Estimates from a network trained on simulations for possibly hypothetical materials (not simulated directly).

crystal  symmetry  case  theory  remark  result
Sc2RuCu3  P6_3/mmc  (21-30) facet  ML-r2SCAN meta-GGA  -  work function φ 3.69 eV
AlAs0.6875P0.3125/In0.3125Al0.6875As0.25P0.75, strained to GaAs (001)  -  -  ML-HSE06 + spin-orbit coupling  this method failed a lab check  barrier height for electrons going from AlAs0.6875P0.3125 to In0.3125Al0.6875As0.25P0.75 0.09 eV
Sc3Ag2In4  C2/m  -  ML-r2SCAN meta-GGA  -  bulk elastic modulus 76 GPa
Mn7Cu2Ga3  Immm  -  ML-r2SCAN meta-GGA  -  modulus of rigidity 53 GPa
ZnSnON  Pmc21  -  ML-HSE06 hybrid DFT  -  ΔEf -0.53 eV per atom
Pt(001) on YTaO4(010) (M′-fergusonite structure)  -  -  ML-r2SCAN+rVV10 with HSE06 band edges  -  electron Schottky barrier 1.87 eV
MgZrInGa  Pmmm  (111) facet  ML-RPBE  -  RPBE adsorption energy of N -0.88 eV
HgBeSe2  Pna2_1  (210) facet  ML-r2SCAN meta-GGA  -  ionisation energy 5.91 eV